Machine-learning estimates, not calculations

compound & functional & remark & result \\
\hline
tetragonal SrAu$_2$O$_4$(110) with a 413 MAX phase AlTi$_4$N$_3$(0001) overlayer & ML-r2SCAN+rVV10 & this method failed a lab check: work of separation & work of separation (WoS) 6.13 J/m2 \\
Fm-3m Co2MnSi(111) on P4/mmm FePd(001) & ML-r2SCAN+rVV10 & - & work of separation (WoS) 4.95 J/m2 \\
trigonal GaPO$_4$(10-10) with a fcc Cu(110) overlayer & ML-r2SCAN+rVV10 & this method failed a lab check: work of separation & work of separation (WoS) 0.73 J/m2 \\
Pm-3m Ti3AlN(110) on P6422 TaSi2(0001) & ML-r2SCAN+rVV10 & - & work of separation (WoS) 4.51 J/m2 \\
Pt(001) on NaF(001) (rock salt structure) & ML-r2SCAN+rVV10 & this method failed a lab check: a work of adhesion's change between two substrates & interfacial cleavage energy 0.45 J/m2 \\
hexagonal TaB$_2$(0001) with a hexagonal Hf(0001) overlayer & ML-r2SCAN+rVV10 & - & work of separation (WoS) 7.75 J/m2 \\
Pm-3m TbZn(110) on Fm-3m LaTe(100) & ML-r2SCAN+rVV10 & - & work of separation (WoS) 1.33 J/m2 \\
Cd(0001) on SnO2-ended BaSnO3(001) (cubic perovskite structure) & ML-r2SCAN+rVV10 & this method failed a lab check: a work of adhesion's change between two substrates & interfacial cleavage energy 1.03 J/m2 \\
P63/mmc Ho(10-11) on Fm-3m GdSb(100) & ML-r2SCAN+rVV10 & - & work of separation (WoS) 2.12 J/m2 \\
tetragonal MoO$_2$(001) with a cubic Nb$_3$Pt(100) overlayer & ML-r2SCAN+rVV10 & - & work of separation (WoS) 3.88 J/m2 \\
monoclinic ZrTe$_3$(10-1) with a fcc Rh(100) overlayer & ML-r2SCAN+rVV10 & - & work of separation (WoS) 2.78 J/m2 \\
orthorhombic SrZnO$_2$(100) with a hexagonal Pm(0001) overlayer & ML-r2SCAN+rVV10 & this method failed a lab check: work of separation & work of separation (WoS) 1.93 J/m2 \\